Estimated by a model fitted to DFT

ML-predicted HSE06 predicts that one P atom in place of a host Hf atom adjacent to W substituting for Hf in polar orthorhombic HfO2 (remark: shallow levels aren't counted) has a position of the -2/-3 level above the VBM of 5.06 eV.
ML-HSE06 gives a complex of molybdenum on the gallium site and a strontium atom occupying a gallium site in β-Ga2O3 (remark: shallow levels aren't counted) a ε(+1/0) above the valence band maximum of 2.42 eV.